Neural-network predictions for known or invented materials:

amorphous Ge37Te49S14 (at.%) by ML-r2SCAN meta-GGA (remark: a learned potential made the glass) → ε(0) 22.4
amorphous (HfO2)0.675(Nb2O5)0.325 by ML-r²SCAN with HSE06's shift (remark: a learned potential made the glass; this method failed a lab check) → predicted optical gap E_opt from Tauc extrapolation 4.30 eV
Tb2Zr2O7 (Fd-3m), (110) surface by ML-r²SCAN+rVV10 (remark: 4f levels left out) → ionization energy 5.68 eV
Na6P4W (P6_3mc) by ML-r2SCAN meta-GGA → static ε_r 9.1
Pr4SiGe5O18 (Fd-3m), (100) surface by ML-r2SCAN meta-GGA → γ_surf 1.29 J/m2
Al0.875Ga0.125Sb–AlAs0.75Sb0.25 heterointerface grown on InP(001) by ML-HSE06 + spin-orbit coupling (remark: this method failed a lab check) → conduction band discontinuity ΔE_c (positive if higher in AlAs0.75Sb0.25) -0.18 eV
Bi3InSe8Sn2 (C2/m), Br replacing Se (Br(Se)) by ML-DD-RSH-CAM (remark: further charges may be stable) → (0/1-) thermodynamic transition level above the valence band edge 0.89 eV
CaSnSr (Pnma) by ML-HSE06 hybrid DFT → optical dielectric constant 12.7
Ge2HgI4 (R-3m), (0001) facet by ML-r²SCAN+rVV10 → γ_surf 0.12 J/m2
amorphous SiO2/HfO2 with an oxide layer of 75% Pm and 25% Na by ML-r2SCAN meta-GGA (remark: a learned potential made the glass; this method failed a lab check; the HfO2 is largely crystalline) → threshold voltage shift -0.908 V
Mg3In2N4 (P-4m2), (112) surface, from the bulk band edges by ML-HSE06 hybrid DFT → ionization energy 5.00 eV
amorphous Si0.68Al0.29Zn0.03O0.482N0.895 by ML-r²SCAN+rVV10 (remark: a learned potential made the glass) → gravimetric density 3.01 g cm⁻³